Estimated by a model fitted to DFT

Ba<sub>2</sub>BiSbO<sub>6</sub>(11-20) [R-3] covered by AgInSe<sub>2</sub>(110) [I-42d] / ML-estimated r2SCAN+rVV10 / separation work 0.63 J/m²
BaWO<sub>4</sub>(112) [I4<sub>1</sub>/a] covered by NdCd(110) [Pm-3m] / ML-estimated r2SCAN+rVV10 (remark: this method failed a lab check: work of separation) / separation work 0.91 J/m²